According to ML-r2SCAN+D3, a-Ge-Se-Te-Si (24 at.% Se, 21 at.% Te and 19 at.% Si, balance Ge) (remark: a learned potential made the glass) has a predicted band gap (tail states excluded) of 1.26 eV.
According to ML-HSE06, a-SiTaLaON (29.1 at.% Si, 4.5 at.% Ta, 3.7 at.% La, 38.3 at.% O and 24.5 at.% N) (remark: a learned potential made the glass) has a predicted electronic gap counting tail states of 3.64 eV.
At the ML-HSE06 level, amorphous silicon magnesium oxide (Si₀.₉₆Mg₀.₀₄O₁.₉₆) (remark: a learned potential made the glass) shows a predicted electronic gap counting tail states of 6.13 eV.
According to ML-r2SCAN+D3, a-Se-Ge-As (40 at.% Ge and 7 at.% As, balance Se) (remark: a learned potential made the glass) has a predicted band gap (tail states excluded) of 1.53 eV.
According to ML-r2SCAN, amorphous silicon aluminum scandium oxide (Al/(Si+Al+Sc) = 0.23, Sc/(Si+Al+Sc) = 0.2) (remark: a learned potential made the glass) has a predicted electronic gap counting tail states of 4.33 eV.
At the ML-HSE06 level, a-As-S-Si (41 at.% S and 17 at.% Si, balance As) (remark: a learned potential made the glass) shows a predicted band gap (tail states excluded) of 2.48 eV.
At the ML-r2SCAN level, amorphous As56Y38Sc6 oxynitride with 33% N (remark: a learned potential made the glass) shows a predicted electronic gap counting tail states of 2.84 eV.
At the ML-HSE06 level, amorphous Si47Sc28Tm25 oxide (remark: a learned potential made the glass) shows a predicted electronic gap counting tail states of 5.62 eV.
At the ML-HSE06 level, a-SiTaON (25 at.% Si, 9.7 at.% Ta, 47 at.% O and 18.3 at.% N) (remark: a learned potential made the glass) shows a predicted electronic gap counting tail states of 3.39 eV.
According to ML-r2SCAN, a-SiAlON (29.9 at.% Si, 6.6 at.% Al, 51.5 at.% O and 12.1 at.% N) (remark: a learned potential made the glass) has a predicted electronic gap counting tail states of 4.09 eV.
At the ML-r2SCAN+D3 level, a-Te-Sb-Se (22 at.% Sb and 18 at.% Se, balance Te) (remark: a learned potential made the glass) shows a predicted band gap (tail states excluded) of 0.90 eV.
According to ML-r2SCAN, amorphous Sb67Sr33 oxide (remark: a learned potential made the glass) has a predicted electronic gap counting tail states of 2.83 eV.
According to ML-HSE06, amorphous aluminum germanium lanthanum yttrium oxide (Ge/(Al+Ge+La+Y) = 0.34, La/(Al+Ge+La+Y) = 0.2, Y/(Al+Ge+La+Y) = 0.08) (remark: a learned potential made the glass) has a predicted electronic gap counting tail states of 5.13 eV.
According to ML-r2SCAN, a-SiYTaON (17.8 at.% Si, 16.7 at.% Y, 3.4 at.% Ta, 47.8 at.% O and 14.3 at.% N) (remark: a learned potential made the glass) has a predicted electronic gap counting tail states of 3.36 eV.
At the ML-r2SCAN+D3 level, a-Se-As-S-Sb (31 at.% As, 16 at.% S and 14 at.% Sb, balance Se) (remark: a learned potential made the glass) shows a predicted band gap (tail states excluded) of 1.67 eV.
According to ML-HSE06, a-Se-As (12 at.% As, balance Se) (remark: a learned potential made the glass) has a predicted band gap (tail states excluded) of 2.17 eV.
At the ML-HSE06 level, amorphous germanium lanthanum calcium oxide (La/(Ge+La+Ca) = 0.31, Ca/(Ge+La+Ca) = 0.3) (remark: a learned potential made the glass) shows a predicted electronic gap counting tail states of 4.95 eV.
According to ML-HSE06, a-Te-As-Al-Se (36 at.% As, 14 at.% Al and 4 at.% Se, balance Te) (remark: a learned potential made the glass) has a predicted band gap (tail states excluded) of 1.54 eV.
At the ML-HSE06 level, a-Se-Ge-Al (44 at.% Ge and 7 at.% Al, balance Se) (remark: a learned potential made the glass) shows a predicted band gap (tail states excluded) of 1.90 eV.
According to ML-r2SCAN, amorphous Mg43Al32Sc25 oxide (remark: a learned potential made the glass) has a predicted electronic gap counting tail states of 3.89 eV.
At the ML-r2SCAN level, amorphous lanthanum silicon oxide (Si/(La+Si) = 0.27) (remark: a learned potential made the glass) shows a predicted electronic gap counting tail states of 4.20 eV.
At the ML-r2SCAN+D3 level, a-Se-As-Si-Ga (28 at.% As, 13 at.% Si and 4 at.% Ga, balance Se) (remark: a learned potential made the glass) shows a predicted band gap (tail states excluded) of 1.84 eV.
According to ML-HSE06, amorphous silicon aluminum titanium oxide (Al/(Si+Al+Ti) = 0.22, Ti/(Si+Al+Ti) = 0.13) (remark: a learned potential made the glass) has a predicted electronic gap counting tail states of 4.57 eV.
At the ML-HSE06 level, amorphous germanium lanthanum titanium oxide (La/(Ge+La+Ti) = 0.25, Ti/(Ge+La+Ti) = 0.18) (remark: a learned potential made the glass) shows a predicted electronic gap counting tail states of 4.75 eV.